# Predictions of a model fitted to DFT for real and hypothetical materials (not simulated directly)

1. amorphous Si56Sr38Sc6 oxide: ML-HSE (remark: a learned potential made the glass) estimated gap with tail states 5.47 eV
2. S0.61Si0.15Ge0.13Sb0.11 glass: ML-HSE (remark: a learned potential made the glass) estimated electronic band gap ignoring tail states 2.83 eV
3. amorphous Ge21Se69Te10: ML-HSE (remark: a learned potential made the glass) estimated electronic band gap ignoring tail states 2.17 eV
4. Se0.48Te0.34Ga0.18 glass: ML-HSE (remark: a learned potential made the glass) estimated electronic band gap ignoring tail states 1.45 eV
5. Se0.83Si0.11Ga0.06 glass: ML-r²SCAN+D3 (remark: a learned potential made the glass) estimated electronic band gap ignoring tail states 1.61 eV
6. Te0.39As0.2Ta0.18S0.14Se0.09 glass: ML-HSE (remark: a learned potential made the glass) estimated electronic band gap ignoring tail states 1.64 eV
7. Si0.44Ta0.4Al0.16O2.12 glass: ML-HSE (remark: a learned potential made the glass) estimated gap with tail states 4.92 eV
8. a-GeSiSbTe (atomic ratio Ge:Si:Sb:Te = 11:58:11:20): ML-r²SCAN+D3 (remark: a learned potential made the glass) estimated electronic band gap ignoring tail states 1.31 eV
9. silicon scandium lanthanum oxynitride glass (Sc/(Si+Sc+La) = 0.2, La/(Si+Sc+La) = 0.09, N/(N+O) = 0.27): ML-HSE (remark: a learned potential made the glass) estimated gap with tail states 4.46 eV
10. silicon aluminum tantalum oxynitride glass (Al/(Si+Al+Ta) = 0.32, Ta/(Si+Al+Ta) = 0.07, N/(N+O) = 0.07): ML-r²SCAN (remark: a learned potential made the glass) estimated gap with tail states 3.64 eV
11. Ge0.88Sc0.12O1.94 glass: ML-HSE (remark: a learned potential made the glass) estimated gap with tail states 4.75 eV
12. Se0.77Te0.23 glass: ML-HSE (remark: a learned potential made the glass) estimated electronic band gap ignoring tail states 1.67 eV
13. Se0.49Ga0.41As0.07Sb0.03 glass: ML-r²SCAN+D3 (remark: a learned potential made the glass) estimated electronic band gap ignoring tail states 1.85 eV
14. silicon tantalum oxynitride glass (Ta/(Si+Ta) = 0.19, N/(N+O) = 0.24): ML-HSE (remark: a learned potential made the glass) estimated gap with tail states 3.48 eV
15. silicon magnesium yttrium oxynitride glass (Mg/(Si+Mg+Y) = 0.33, Y/(Si+Mg+Y) = 0.05, N/(N+O) = 0.39): ML-r²SCAN (remark: a learned potential made the glass) estimated gap with tail states 3.36 eV
16. Se0.55Te0.22Ge0.15Sb0.08 glass: ML-HSE (remark: a learned potential made the glass) estimated electronic band gap ignoring tail states 1.82 eV
17. amorphous Sc51Te44Mg5 oxide: ML-r²SCAN (remark: a learned potential made the glass) estimated gap with tail states 2.89 eV
18. amorphous Al66Ge34 oxide: ML-r²SCAN (remark: a learned potential made the glass) estimated gap with tail states 3.77 eV
19. Se0.54Sb0.24As0.14S0.08 glass: ML-HSE (remark: a learned potential made the glass) estimated electronic band gap ignoring tail states 1.97 eV
20. La0.48Si0.43Mg0.09O1.67 glass: ML-r²SCAN (remark: a learned potential made the glass) estimated gap with tail states 4.49 eV
21. Si0.37Y0.35La0.28O1.69 glass: ML-r²SCAN (remark: a learned potential made the glass) estimated gap with tail states 4.46 eV
22. amorphous Y58Si37Ta5 oxide: ML-r²SCAN (remark: a learned potential made the glass) estimated gap with tail states 4.42 eV
23. Mg0.47Si0.31Al0.12Ta0.1O1.52 glass: ML-r²SCAN (remark: a learned potential made the glass) estimated gap with tail states 4.19 eV
24. silicon scandium oxynitride glass (Sc/(Si+Sc) = 0.37, N/(N+O) = 0.16): ML-HSE (remark: a learned potential made the glass) estimated gap with tail states 4.58 eV
25. Se0.32Ge0.3Al0.15As0.12S0.11 glass: ML-r²SCAN+D3 (remark: a learned potential made the glass) estimated electronic band gap ignoring tail states 1.67 eV
26. amorphous Sb20Ge7S73: ML-r²SCAN+D3 (remark: a learned potential made the glass) estimated electronic band gap ignoring tail states 1.71 eV
27. S0.59Ga0.21Sb0.2 glass: ML-r²SCAN+D3 (remark: a learned potential made the glass) estimated electronic band gap ignoring tail states 1.88 eV
28. La0.67Al0.26Si0.07O1.53 glass: ML-r²SCAN (remark: a learned potential made the glass) estimated gap with tail states 4.05 eV
29. amorphous Se81Ti19 oxide: ML-HSE (remark: a learned potential made the glass) estimated gap with tail states 3.99 eV
30. Te0.63Se0.14Si0.13Ga0.1 glass: ML-r²SCAN+D3 (remark: a learned potential made the glass) estimated electronic band gap ignoring tail states 1.10 eV
31. Ge0.36S0.31Te0.17Ga0.08As0.08 glass: ML-HSE (remark: a learned potential made the glass) estimated electronic band gap ignoring tail states 1.74 eV
32. silicon magnesium scandium oxynitride glass (Mg/(Si+Mg+Sc) = 0.28, Sc/(Si+Mg+Sc) = 0.28, N/(N+O) = 0.4): ML-r²SCAN (remark: a learned potential made the glass) estimated gap with tail states 3.06 eV